Machine-learned estimates follow: all values approximate what the named method would give, and none is a calculation or measurement. Some random noise has been added.

Using ML-estimated r²SCAN+rVV10, we find that the work of separation (relaxed, with the impurity staying on whichever surface gives the lower energy) for La(111) bonded to Al-terminated 312 MAX-structured Ti3AlC2(0001) with 1.33 ML of H in between (remark: this method has passed no lab check, and failed one on pairs that react) is 2.1 J/m^2.
Evaluating the work of separation for rutile-structured IrO2(110) coated with Au(001), with Mg at a dose of 1.3e15 cm^-2 at the boundary (remark: this method has passed no lab check, and failed one on pairs that react) with ML-estimated r²SCAN+rVV10 gives 3.3 J/m^2.
Going by ML-estimated r2SCAN, the film-substrate work of separation (including relaxation, with the impurity remaining on the surface where it is more stable) for Cd(0001)/ZrO2(100) (polar orthorhombic hafnia type) with 0.80 ML of F between film and substrate (remark: not checked against measurements) should be about 1.5 J/m^2.
With exchange and correlation described by ML-estimated r²SCAN+rVV10, the interfacial work of separation for the Tl(0001)/FeSi-structured CoSi(001) interface after the addition of O at an areal density of 11.5 nm^-2 (remark: this method has passed no lab check, and failed one on pairs that react) is 1.2 J/m^2.
The ML-estimated r2SCAN prediction for the relaxed adhesion energy (work per area to split the interface, minimized over which surface keeps the impurity) of a layer of Sn(100) on a substrate of W-terminated CuAl2-structured W2B(001) with N at a coverage of 2/3 ML sandwiched between them (remark: not checked against measurements) is 0.89 J/m^2.
Q: What is the ML-estimated r²SCAN+rVV10 work of separation (relaxed, with the impurity staying on whichever surface gives the lower energy) for Ca(001) on WC-terminated ζ-Fe2N-structured W2C(110) with a sheet density of 8.4e14 S atoms per cm² between them (remark: this method has passed no lab check, and failed one on pairs that react)? A: about 1.7 J/m^2.
Method: ML-estimated r²SCAN+rVV10; property: work of separation after relaxation; structure: an interface holding Mn at a dose of 1.0e15 cm^-2 between Sn(100) and rock salt-structured VC(001) (remark: this method has passed no lab check, and failed one on pairs that react); value: about 3.46 J/m^2.
The interfacial work of separation obtained with ML-estimated r2SCAN for the W(110)/rock salt-structured TiN(001) boundary decorated with O at 8.4 atoms per nm² (remark: not checked against measurements) is 1.4 J/m^2.
Q: What is the ML-estimated r2SCAN relaxed work of separation (cost per unit area of detaching the film, with the impurity on the more favourable face) for an overlayer of Sn(100) on Si3N4(0001) (β-silicon nitride type) with 3.3e14 atoms/cm² of N at the buried interface (remark: not checked against measurements)? A: 0.4 J/m^2.
Applied to an overlayer of AgMg(110) on TiSi-terminated Mn5Si3-structured Ti5Si3(10-11) with F at an areal density of 3.3 nm^-2 at the buried interface (remark: not checked against measurements), ML-estimated r2SCAN gives the relaxed adhesion energy (work per area to split the interface, minimized over which surface keeps the impurity) as about 1.64 J/m^2.
Evaluating the relaxed interfacial work of separation for Zr-terminated aluminium diboride-structured ZrB2(0001) covered first with 10.6 F atoms per square nanometre and then with Ba(110) (remark: this method has passed no lab check, and failed one on pairs that react) with ML-estimated r²SCAN+rVV10 gives 1.1 J/m^2.
Here the film-substrate work of separation (including relaxation, with the impurity remaining on the surface where it is more stable) for W(110) deposited over Ti impurities at 9.2e14 cm⁻² on V-terminated A15-structured V3Si(001) (remark: not checked against measurements) is given by ML-estimated r2SCAN as 5.33 J/m^2.
Applied to Co(0001) bonded to rock salt-structured TiN(110) with P impurities at 4.8e14 cm⁻² in between (remark: this method has passed no lab check, and failed one on pairs that react), ML-estimated r²SCAN+rVV10 gives the separation energy per unit area (after relaxation, impurity kept on the side that minimizes the energy) as 2.6 J/m^2.
Within the ML-estimated r²SCAN+rVV10 approximation, the work of adhesion (energy per area to part the interface into relaxed surfaces, leaving the impurity where the energy is lower) for the In(101)/orthorhombic perovskite-structured YAlO3(100) junction incorporating Al impurities at 9.6e14 cm⁻² (remark: this method failed a lab check: a work of adhesion's change between two substrates) takes the value 1.11 J/m^2.
Modelling a film of Ru(0001) on Fe2P-structured Pd2Si(11-21) with an amount of O equivalent to 0.25 ML at the interface (remark: this method has passed no lab check, and failed one on pairs that react) with ML-estimated r²SCAN+rVV10, one finds that the separation energy per unit area (after relaxation, impurity kept on the side that minimizes the energy) is 2.95 J/m^2.
